BiSn$_{7}$O$_{16}$ (Immm, No. 71) | ML-r2SCAN, from the Fermi surface | average Drude plasma frequency 1.88 eV
Ru$_{4}$Cu$_{2}$Ga$_{5}$ (F$\bar{4}$3m, No. 216) | ML-r²SCAN | Drude plasma energy ħΩ_p 3.00 eV
Zr$_{4}$V$_{2}$BiS$_{7}$ (P2/m, No. 10) | ML-r2SCAN+rVV10 | Drude plasma energy ħΩ_p 2.48 eV
LiNi$_{5}$Si$_{3}$ (P6$_{3}$/mcm, No. 193) | ML-r²SCAN | Drude plasma energy ħΩ_p 3.92 eV